Estimated by a model fitted to DFT

With surrogate HSE06, we obtain for interstitial Ni and Lu occupying one Hf site side by side in monoclinic HfO2 an association energy for Lu_Hf(-1) + Ni_i(0) → Lu_Hf–Ni_i(-1) of 0.21 eV.